## CuNi5Mg (P4/mmm, no. 123)
ML-r2SCAN results
lowest volume plasmon energy Ep: 10.4 eV

## Co16Fe4In3Sc (Cm, no. 8)
ML-r2SCAN results
lowest volume plasmon energy Ep: 13.6 eV

## Sc2CrPd (P4/mmm)
ML-r2SCAN results
lowest volume plasmon energy Ep: 11.3 eV

## W2Ir3Mo8Nb6Ti4 (Pmma, no. 51)
ML-r2SCAN results
lowest volume plasmon energy Ep: 11.6 eV

## CaCu6Ge2 (P4/mmm)
ML-r2SCAN results
lowest volume plasmon energy Ep: 14.3 eV

## MgCe2GeC (P4/mmm, no. 123)
ML-r2SCAN results
lowest volume plasmon energy Ep: 13.3 eV

## Pt2Ag2Co3Ti6F3 (I4/mmm, no. 139)
ML-r2SCAN results
lowest volume plasmon energy Ep: 10.9 eV

## SnInSc4N2 (P-6m2, no. 187)
ML-r2SCAN results
lowest volume plasmon energy Ep: 13.2 eV

## Ti4Zn3B16Pt (P6/mmm, no. 191)
ML-r2SCAN results
lowest volume plasmon energy Ep: 21.5 eV

## Ru4La2GeAs3 (P-4m2, no. 115)
ML-r2SCAN results
lowest volume plasmon energy Ep: 16.6 eV

## TiWN (P4/nmm, no. 129)
ML-r2SCAN results
lowest volume plasmon energy Ep: 16.6 eV

## SnIr2BaAs (P2_1/m, no. 11)
ML-r2SCAN results
lowest volume plasmon energy Ep: 13.2 eV

## AuPd4Y5 (P4/mmm, no. 123)
ML-r2SCAN results
lowest volume plasmon energy Ep: 11.1 eV

## SnCr2C (R-3m, no. 166)
ML-r2SCAN results
lowest volume plasmon energy Ep: 14.9 eV

## InHf2Ge (P2_1/m, no. 11)
ML-r2SCAN results
lowest volume plasmon energy Ep: 15.9 eV

## AlHfPt2 (Pmmn, no. 59)
ML-r2SCAN results
lowest volume plasmon energy Ep: 15.7 eV